Values estimated by a neural network (not first-principles results).

[ML-r2SCAN with HSE06's shift] amorphous Sn61In27Ge12 oxide (remark: a learned potential made the glass; this method failed a lab check): predicted optical band gap (Tauc) = 2.3 eV
[ML-r2SCAN+rVV10] cubic TiW (111) [bcc (111)]/cubic PbTiO3 (100) junction, fit 3 (remark: this method failed a lab check): ideal work of separation = 3.4 J m-2
[ML-PBEsol] ScPbIn6 intermetallic (P4/mmm): resistivity ρ at 300 K = 24 uOhm cm
[ML-r2SCAN+U] K2OsO2(OH)4 (I4/mmm): valence-band hole effective mass = 5 m0
[ML-r2SCAN+rVV10] amorphous Ta0.11Ge0.5Sb0.14Te0.25 (remark: a learned potential made the glass): Young's modulus of elasticity = 47 GPa
[an ML model of a dielectric-dependent hybrid + spin-orbit coupling] Sr0.5Pb0.5SnO3/K0.5Ag0.5SbO3 heterojunction on a (001) K0.5Ag0.5SbO3 substrate (remark: this method failed a lab check): CBO (K0.5Ag0.5SbO3 relative to Sr0.5Pb0.5SnO3) = -2.4 eV
[ML-r2SCAN] lithium tin sulfide (Li2Sn3S4) (R-3m): resistivity ρ at 300 K = 85 uOhm cm
[ML-r2SCAN] calcium thorium niobium oxide (CaThNb2O8) (C2): valence-band hole effective mass = 2.7 m0
[ML-HSE06 + spin-orbit coupling] Si/ZnCdS (6.25% Zn) heterojunction on a (110) Zn0.0625Cd0.9375S substrate (remark: this method failed a lab check): CBO (Zn0.0625Cd0.9375S relative to Si) = 0.0 eV
[ML-r2SCAN+rVV10] hafnium yttrium fluoride (Hf2YF) (P4/mmm), Y/Hf site exchange, charge: 0: energy cost of swapping two nearby atoms = 1.1 eV
[ML-r2SCAN+rVV10] barium calcium antimonide (Ba2Ca3Sb4) (P21/c), temperature: 300: isotropic average of the lattice thermal conductivity tensor at room temperature without isotopic disorder (phonon Boltzmann equation, r2SCAN meta-GGA) = 1.4 W/(m·K)
[ML-r2SCAN] CaPuO2Rh (I4mm): predicted E_g = 0.0 eV
[ML-r2SCAN] Lu4Rh7Ge6 (Im-3m): resistivity ρ at 300 K = 40 uOhm cm
[ML-r2SCAN] Re3Cu on amorphous HfO2 (remark: a learned potential made the glass; this method failed a lab check): metal gate effective work function = 4.1 eV
[ML-HSE06] hafnium selenide (Hf2Se3) (P3m1): predicted E_g = 0.0 eV
[ML-r2SCAN+rVV10 with HSE06 band edges] Ama2 Sr2GeSe4(010) on F-43m GaAs(110): VBO (Sr2GeSe4 relative to GaAs) = -1.0 eV
[ML-r2SCAN+rVV10] RbHTeO4 (Pc), (010) surface: IP = 6.1 eV
[ML-HSEsol] La5Tl5Se4S6 (R-3m): heat of formation = -1.6 eV per atom
[ML-r2SCAN] barium scandium hafnium oxide (Ba3ScHf2O9) (P-3m1): shear modulus G = 90 GPa
[ML-r2SCAN+rVV10] Al3SbP2(103) slab (P-421m): IP = 5.4 eV
[ML-r2SCAN with HSE06's shift] amorphous Al59Ni41 oxide (remark: a learned potential made the glass; this method failed a lab check): predicted optical band gap (Tauc) = 4.4 eV
[ML-HSE06 on a learned potential's paths] strontium mercury tin sulfide (SrHgSnS4) (Ama2), tin diffusion via vacancies, ion charge: 2, path: the easiest: migration barrier E_m = 1.1 eV
[ML-r2SCAN with hybrid band edges] 4H-SiC with an amorphous Ca0.6Si0.4O1.4 overlayer (remark: a learned potential made the glass; this method failed a lab check): conduction-band offset ΔE_c (Ca0.6Si0.4O1.4 relative to 4H-SiC) = 1.0 eV
[ML-HSE06] vanadium rhenium silicide (VReSi4) (P6422): ε_∞ = 22
[ML-r2SCAN+rVV10] palladium tantalum telluride (Pd3TaTe8) (C2/m): heat of formation = -0.3 eV per atom
[ML-r2SCAN] uranium manganese antimonide (U5MnSb3) (P63/mcm): incompressibility = 73 GPa
[ML-r2SCAN] Y5Mg5Al2Zn3Pd5 (F-43m): Drude plasma frequency = 2.7 eV
[ML-r2SCAN+rVV10] tetragonal FePt (001)/monoclinic Pt6Si5 (001) junction (remark: this method failed a lab check): ideal work of separation = 4.4 J m-2
[ML-r2SCAN] Si5H10Br4Cl6 (P-62m): ε_∞ = 2.6
[ML-r2SCAN+U and HSE06] iron chromium vanadium oxide (FeCrV4O12) (C2): ε_∞ = 4.5
[ML-r2SCAN+D3] amorphous Ge25Te29Se46 (remark: a learned potential made the glass): formation energy E_f = -0.1 eV per atom
[ML-r2SCAN] AuGa3O6 (P-1): isotropic average of the lattice thermal conductivity tensor at room temperature without isotopic disorder (phonon Boltzmann equation, r2SCAN meta-GGA) = 11 W/(m·K)